# Learned estimates of DFT results for known or invented materials

- Mg<sub>2</sub>BeO<sub>3</sub> (Imm2), O self-interstitial, in the growth regime where the defect forms most readily: ML-r²SCAN with HSE06 band edges (remark: further charges may be stable) charge-state +1 formation energy (E<sub>F</sub> at the VB maximum) 1.48 eV